| crystal | space group | theory | bulk modulus [GPa] |
|---|---|---|---|
| La2Zr2Ta | No. 147 | ML-r2SCAN | 55 |
| NbRh7 | No. 225 | ML-r2SCAN | 277 |
| LaTi3InO9 | No. 47 | ML-r2SCAN | 199 |
| K5Mo4CrO16 | No. 2 | ML-r2SCAN | 34 |